At the ML-r2SCAN meta-GGA level, the (011) facet of Cu3BiSe3 (space group Pnma, No. 62) shows an ionization energy of 4.7 eV.